Estimates for ideal, clean interfaces

crystal & functional & remark & work of separation [J/m²] \\
\hline
Zn(0001)/WSi$_2$(101) (molybdenum disilicide type) & estimated r²SCAN+rVV10 & this method has passed no lab check, and failed one on pairs that react & 1.87 \\
Fm-3m LaP(100) on Pnma CuSbS2(001) & estimated r²SCAN+rVV10 & - & 0.86 \\
Ir$_3$Ge$_7$(110) on CoGe(100) & estimated r²SCAN+rVV10 & - & 2.52 \\
TaN(10-10) [P-62m] on IrGe(001) & estimated r²SCAN+rVV10 & - & 3.35 \\
hexagonal NbN(10-11) on RbHoS$_2$(0001) & estimated r²SCAN+rVV10 & this method failed a lab check: work of separation & 0.34 \\
Na(111) on ScF$_3$(110) & estimated r²SCAN+rVV10 & this method failed a lab check: work of separation & 0.57 \\
R-3c Al2O3(0001) on R-3m UO2F2(0001) & estimated r²SCAN+rVV10 & - & 0.54 \\
Pm-3m ZrRh3(111) on P63/mmc Ta2AlC(0001) & estimated r²SCAN+rVV10 & - & 5.59 \\
TaP(001) on SrTe(100) & estimated r²SCAN+rVV10 & this method failed a lab check: work of separation & 1.54 \\
LaMg$_3$(111) on TiIr$_3$(111) & estimated r²SCAN+rVV10 & - & 3.54 \\
Pnnm PtO2(100) on F-43m BN(110) & estimated r²SCAN+rVV10 & - & 1.38 \\
TiAl(001) on Pb$_2$ZrTiO$_6$(110) [perovskite (100)] & estimated r²SCAN+rVV10 & this method failed a lab check: work of separation & 3.42 \\
NiAl(110)/Nb$_2$C(01−11) (anti-CdI2 type) & estimated r²SCAN+rVV10 & this method has passed no lab check, and failed one on pairs that react & 3.24 \\
Ru$_5$Si$_3$(110) on NbSi$_2$(10-10) & estimated r²SCAN+rVV10 & - & 4.25 \\
MgAu(110) on TiW(100) [bcc (100)] & estimated r²SCAN+rVV10 & - & 2.67 \\
Ag(001) on Ti2N(111) (anti-rutile structure) & estimated r²SCAN+rVV10 & this method has passed no lab check, and failed one on pairs that react & 2.27 \\
YNiSb(110) on La$_2$Hf$_2$O$_7$(110) & estimated r²SCAN+rVV10 & - & 0.96 \\
NdHg(100) on rock-salt NbN(100) & estimated r²SCAN+rVV10 & - & 2.06 \\
BaMoO$_3$(111) on K$_2$O(111) & estimated r²SCAN+rVV10 & this method failed a lab check: work of separation & 0.74 \\
P3121 BaZnO2(0001) on Pm-3m CsCl(110) & estimated r²SCAN+rVV10 & - & 0.5 \\
Pm-3m YZn(100) on Fm-3m Rb2PtCl6(111) & estimated r²SCAN+rVV10 & this method failed a lab check: work of separation & 2.46 \\
Sb$_2$Te(0001) on KF(100) & estimated r²SCAN+rVV10 & this method failed a lab check: work of separation & 0.18 \\
I4/mmm WSi2(001) on Pbam Ru5Si3(010) & estimated r²SCAN+rVV10 & - & 4.15 \\
Fm-3m Pt(100) on Fm-3m RbCl(110) & estimated r²SCAN+rVV10 & this method failed a lab check: work of separation & 0.6 \\